Rough figures, taken from calculations and perturbed at random

* monoclinic hafnium oxide, (S(O) + In(Hf)) complex: approximate HSE06 hybrid DFT (remark: In_Hf–S_O(+7) may not be converged; In_Hf–S_O(+5) can rearrange into a lower defect; In_Hf–S_O(+5) may not be converged; a level of In_Hf–S_O may be missing) (5+/7+) CTL above the VBM 0.36 eV
* sapphire (alumina), (N(O) + C(Al)) complex: approximate HSE06 hybrid DFT pairing energy (positive means attraction) for (C(Al)-N(O)) (q = 0) formed from C(Al) (q = +1) + N(O) (q = -1) 2.59 eV
* monoclinic ZrO2 (space group P21/c), C on O's site next to Ta on Zr's site: approximate HSE06 hybrid DFT (remark: the host may rearrange around C_O(+4)) pairing energy (positive means attraction) for (C(O)-Ta(Zr)) (q = +5) formed from C(O) (q = +4) + Ta(Zr) (q = +1) 0.28 eV